# Machine-learning estimates for materials that may not exist (not calculations)

crystal	symmetry	system	method	remark	result
Ga2Zr2Zn	I4/mmm	-	ML-DFT-r2SCAN	-	bare plasma frequency ωpl 3.85 eV
single-layer tin selenide on a cobalt(0001) electrode	-	-	ML-r2SCAN+rVV10	-	unrelaxed interfacial cleavage energy 2.30 J m⁻²
Al0.0625Ga0.9375Sb/Zn0.4375Cd0.3125Mg0.25S0.375Se0.625 on InAs(110)	-	-	ML-HSE06+SOC	this method failed a lab check	barrier height for holes going from Al0.0625Ga0.9375Sb to Zn0.4375Cd0.3125Mg0.25S0.375Se0.625 1.74 eV
amorphous As13Ge11Si24Te52	-	-	ML-r2SCAN with HSE06's shift	a learned potential made the glass; this method failed a lab check	estimated Eg (Tauc) 0.89 eV
Pt	Fm-3m, cubic	dilute Co solute	ML-DFT-r2SCAN	-	heat of solution with respect to the pure elemental solute -0.65 eV
GeAsSe	C2/m, monoclinic	P atom occupying a Se lattice site	ML-r2SCAN+rVV10 with HSE06 band edges	further charges may be stable	(1+/0) level relative to the valence band maximum 0.31 eV
RaCu2GeS4	I-42m	(101) surface	ML-DFT-r2SCAN	-	E_surf 0.45 J m⁻²
LiTaSi2P2	P-1, triclinic	-	ML-DFT-r2SCAN	-	E_f -0.44 eV per atom
amorphous Ta50Al30Sb20 oxide	-	-	ML-DFT-r2SCAN	a learned potential made the glass	form. energy -2.77 eV per atom
BCrSe2	R-3m, rhombohedral	-	ML-DFT-HSE06	-	estimated electronic band gap 0.28 eV
monolayer GaTe on Ru(10-10)	-	-	ML-r2SCAN+rVV10	-	unrelaxed interfacial cleavage energy 1.61 J m⁻²
BaMg6Ga2	P4/mmm	-	ML-DFT-r2SCAN	-	rigidity modulus 25.8 GPa
P4/nmm ThOS(001) on I-4 Cu2ZnGeTe4(001)	-	-	ML-r2SCAN+rVV10	this method failed a lab check	work of separation W_sep 0.64 J m⁻²
monolayer GaTe on Ga(010)	-	-	ML-r2SCAN+rVV10 with HSE06 band edges	this method failed a lab check	n-type Schottky barrier 0.66 eV
Zn4TeS3	P-43m	Zn migration by the interstitial mechanism, charge: 2, path: the easiest	ML-r2SCAN+rVV10 on a learned potential's paths	-	activation energy for migration 0.45 eV
Ca2Bi2O2S3	C2/m, monoclinic	-	ML-DFT-r2SCAN	-	E_f -1.71 eV per atom
amorphous Ta0.67Hf0.19Ti0.14O2.335	-	-	ML-DFT-r2SCAN	a learned potential made the glass	static relative permittivity 19.4
Ba4RaGe6TeO19	C2/m, monoclinic	-	ML-r2SCANh	-	high-frequency dielectric constant 3.20
BSnCl3	R-3, rhombohedral	-	ML-r2SCAN+rVV10	-	estimated electronic band gap 2.86 eV
BeAlZnGaB2O8	I-4m2, tetragonal	-	ML-DFT-r2SCAN	-	estimated electronic band gap 4.86 eV
CaFeHf2S4	Cmcm	-	ML-DFT-r2SCAN	-	estimated electronic band gap 0.00 eV
trigonal lanthanum oxyselenide (0001) on top of tetragonal Si3Ge(210) [diamond structure (310)]	-	-	ML-r2SCAN+rVV10 with HSE06 band edges	-	barrier height for holes going from La2O2Se to Si3Ge -1.76 eV
(10-10)-oriented CaSn3 surface	P63/mmc, hexagonal	-	ML-DFT-r2SCAN	-	r²SCAN adsorption energy of H 0.32 eV
amorphous Si0.64B0.25Ba0.11O1.765	-	-	ML-r2SCAN+rVV10	a learned potential made the glass	energy of formation from the elements -2.92 eV per atom